These calculated values have been blurred a little, so none is exact.

Checked the approximate r²SCAN+rVV10 with HSE06 band edges E$_{v}$(CaCl$_{2}$) - E$_{v}$(SiO$_{2}$) for CaCl$_{2}$(110) on a SiO$_{2}$(100) (I$\bar{4}$2d) substrate and got 1.6 eV.
At the approximate r²SCAN+rVV10 with HSE06 band edges level, the E$_{v}$(CaGe$_{2}$O$_{5}$) - E$_{v}$(MgSe) for CaGe$_{2}$O$_{5}$(010) on a MgSe(100) substrate is about -3.27 eV.
Density functional theory with approximate r²SCAN+rVV10 with HSE06 band edges puts the E$_{v}$(MoS$_{2}$) - E$_{v}$(Al$_{2}$O$_{3}$) for P63/mmc MoS2(0001) on R-3c Al2O3(0001) at about 1.35 eV.
The E$_{v}$(TeO$_{2}$) - E$_{v}$(AlN) for TeO$_{2}$(101) on an AlN(10$\bar{1}$0) substrate, according to approximate r²SCAN+rVV10 with HSE06 band edges, is about -0.2 eV.
The approximate r²SCAN+rVV10 with HSE06 band edges functional places the E$_{v}$(ZnCl$_{2}$) - E$_{v}$(PbS) for ZnCl$_{2}$(010) on a PbS(110) substrate at -2.37 eV.
When orthorhombic BiVO$_{4}$(010) on a CaWO$_{4}$(001) substrate is treated with approximate r²SCAN+rVV10 with HSE06 band edges, the E$_{v}$(BiVO$_{4}$) - E$_{v}$(CaWO$_{4}$) is about 1.08 eV.
For SiC(111)B (F$\bar{4}$3m) on a rhombohedral MoS$_{2}$(0001) substrate, the approximate r²SCAN+rVV10 with HSE06 band edges E$_{v}$(SiC) - E$_{v}$(MoS$_{2}$) is -0.58 eV.
The approximate r²SCAN+rVV10 with HSE06 band edges functional places the E$_{v}$(SrBi$_{2}$Ta$_{2}$O$_{9}$) - E$_{v}$(SnO) for SrBi$_{2}$Ta$_{2}$O$_{9}$(100) on a SnO(001) substrate at about -2.60 eV.
This section concerns CaTiO$_{3}$(001) on a GaAs(110) substrate, whose E$_{v}$(CaTiO$_{3}$) - E$_{v}$(GaAs) in approximate r²SCAN+rVV10 with HSE06 band edges is about -3.7 eV.
The approximate r²SCAN+rVV10 with HSE06 band edges prediction for the E$_{v}$(AlN) - E$_{v}$(Lu$_{2}$O$_{3}$) of P63mc AlN(11-20) on Ia-3 Lu2O3(100) is 0.5 eV.
System: PdSe$_{2}$(001) on a SrN$_{6}$(001) substrate; functional: approximate r²SCAN+rVV10 with HSE06 band edges; E$_{v}$(PdSe$_{2}$) - E$_{v}$(SrN$_{6}$): 2.6 eV.
If you need the E$_{v}$(SiO$_{2}$) - E$_{v}$(SeO$_{2}$) for SiO$_{2}$(101) (P4$_{1}$2$_{1}$2) on a SeO$_{2}$(100) substrate, approximate r²SCAN+rVV10 with HSE06 band edges gives about -1.06 eV.
